Machine-learning estimates, not calculations

crystal	theory	remark	work of separation [J/m^2]
Ca(111)/OsB2(110)	estimated r2SCAN+rVV10	this method has passed no lab check, and failed one on pairs that react	2.68
Ag(111) on KBr(001) (rock salt structure)	estimated r2SCAN+rVV10	this method failed a lab check: a work of adhesion's change between two substrates	0.38
P4132 Mo3Al2C(110) on Pm-3m YZn(110)	estimated r2SCAN+rVV10	-	3.36
cubic YbHg(110) grown on rhombohedral Ba2PCl(01-12)	estimated r2SCAN+rVV10	this method failed a lab check: work of separation	0.9
Pb(001)/polar orthorhombic hafnia-type ZrO2(210)	estimated r2SCAN+rVV10	this method failed a lab check: a work of adhesion's change between two substrates	0.54
tetragonal Th2N2Te(101) grown on orthorhombic V2MoO8(010)	estimated r2SCAN+rVV10	-	1.54
bcc V(110) grown on tetragonal RbN3(001)	estimated r2SCAN+rVV10	this method failed a lab check: work of separation	2.58
tetragonal Hf5Te4(110) grown on tetragonal MnGa(001)	estimated r2SCAN+rVV10	-	1.88
fcc Pb(100) grown on monoclinic Pt6Si5(001)	estimated r2SCAN+rVV10	-	1.89
Fdd2 Y3Ge5(011) on Pnma Cr3C2(100)	estimated r2SCAN+rVV10	-	3.2
cubic PtAl(100) grown on trigonal PtSe2(0001)	estimated r2SCAN+rVV10	-	0.93
L21 Co2FeAl(100) grown on orthorhombic In4Se3(010)	estimated r2SCAN+rVV10	this method failed a lab check: work of separation	1.49
cubic CoGa(110) grown on B2 YAg(111)	estimated r2SCAN+rVV10	-	2.52
tetragonal CuAl2(101) grown on anti-Ruddlesden–Popper Ca4Bi2O(001)	estimated r2SCAN+rVV10	this method failed a lab check: work of separation	0.97
I-42d AgGaS2(101) on Fm-3m Rb2Te(110)	estimated r2SCAN+rVV10	-	0.58
Fd-3m LiGa(100) on Fm-3m TiN(100)	estimated r2SCAN+rVV10	-	1.55
C15 ZrW2(100) grown on η′-Cu6Sn5(001)	estimated r2SCAN+rVV10	-	3.89
rhombohedral KYS2(0001) grown on xenotime TbPO4(100)	estimated r2SCAN+rVV10	-	0.34
Pt3Sn(111) on WSi2(101) (molybdenum disilicide structure)	estimated r2SCAN+rVV10	this method has passed no lab check, and failed one on pairs that react	3.3
fcc Ni(111) grown on fluorite CaF2(111)	estimated r2SCAN+rVV10	this method failed a lab check: work of separation	0.57
tetragonal BaNb4O6(001) grown on cubic SrZrO3(100)	estimated r2SCAN+rVV10	this method failed a lab check: work of separation	2.6
fcc Cu(100) grown on monoclinic BiO2(100)	estimated r2SCAN+rVV10	this method failed a lab check: work of separation	1.17
rhombohedral MoB2(10-14) grown on tetragonal Mn2Au(110)	estimated r2SCAN+rVV10	-	3.06
cubic NdB6(111) grown on cubic VH2(111)	estimated r2SCAN+rVV10	-	2.24
bcc Na(110) grown on rock-salt NdSb(100)	estimated r2SCAN+rVV10	-	0.58
RuAl(110)/α-silicon nitride-type Si3N4(10−10)	estimated r2SCAN+rVV10	this method failed its lab check	2.7
P21/m TaSe3(10-1) on Fm-3m Rh(111)	estimated r2SCAN+rVV10	-	1.23
L12 ScRh3(100) grown on β-ThCl4(001)	estimated r2SCAN+rVV10	this method failed a lab check: work of separation	1.05
bcc Li(110) grown on cubic Rb2S(110)	estimated r2SCAN+rVV10	this method failed a lab check: work of separation	0.49
C15 HfMo2(100) grown on monoclinic ScNbO4(110)	estimated r2SCAN+rVV10	this method failed a lab check: work of separation	2.38
trigonal Ag2F(10-10) grown on hexagonal WN(10-10)	estimated r2SCAN+rVV10	-	1.49
Sr(001)/VSi2(11−21)	estimated r2SCAN+rVV10	this method has passed no lab check, and failed one on pairs that react	1.58